ML estimates for materials that may not exist.

| crystal | space group | case | method | depth of the deepest CTL from the closest band edge [eV] |
|---|---|---|---|---|
| Ba2CdSeTe2 | Cmc21 | H at an interstitial site | ML-r²SCAN+rVV10, against HSE06's band edges | 1.00 |